Machine-learning estimates for materials that may not exist.

Within ML-r2SCAN+rVV10, PbTaSe2 (space group P4/mmm) is found to have a R at λ = 650 nm of 46.2 %.
Within ML-r2SCAN, CaLa5Al3 (space group P63/mcm) is found to have a R at λ = 650 nm of 60.8 %.
Within ML-r2SCAN, Hf4Sc3Mn8Be3Fe6 (space group P4mm) is found to have a R at λ = 650 nm of 56.4 %.
Hf3MnBi5 (space group P63/mcm) was studied in ML-r2SCAN+rVV10, where its R at λ = 650 nm equals 55.9 %.
Within ML-r2SCAN, TaVSi4 (space group C2/m) is found to have a R at λ = 650 nm of 45.8 %.
Within ML-r2SCAN, Mn8Ir2Os5Pd35Au14 (space group P-42m) is found to have a R at λ = 650 nm of 65.7 %.
Within ML-r2SCAN, Zr5Sn3O (space group P63/mcm) is found to have a R at λ = 650 nm of 47.8 %.
Y4Sc2Ni7Ge2 (space group C2/m) was studied in ML-r2SCAN, where its R at λ = 650 nm equals 56.1 %.